rubidium lithium neptunium sulfide (RbLiNp2S4) [Cmcm] was studied in ML-hybrid DFT (HSE06), where its electronic permittivity equals 5.54.

I in hcp Co at 600 K was studied in ML-DFT (r2SCAN), where its free energy of segregation to grain boundaries equals -1.16 eV.

Within ML-DFT (r2SCAN), a-Si–H (75 at.% Si and 25 at.% H, 2.074 g/cm3) (remark: a learned potential made the glass) is found to have a static dielectric constant of 12.9.

Within ML-DFT (r2SCAN), zinc gold oxide (ZnAuO2) [P-1] is found to have a hole mass of 0.85 m_e.

Within ML-DFT (r2SCAN), Ca4In2Al [Fmm2] is found to have an energy of formation of -0.40 eV/atom.

Ag(111) on MgSiN2(010) (β-NaFeO2 structure) was studied in ML-r2SCAN+rVV10 with HSE06 band edges, where its electron barrier equals 2.99 eV.

LaGaTeO6 [P6322] (temperature: 300) was studied in ML-DFT (r2SCAN), where its mean lattice thermal conductivity with one isotope of each element at 300 K by the Boltzmann equation in r2SCAN equals 8.7 W/(m K).

Within ML-r2SCAN+rVV10, NaCdSb [R-3m] is found to have a mean lattice thermal conductivity with one isotope of each element at 300 K by the Boltzmann equation in r2SCAN of 1.42 W/(m K).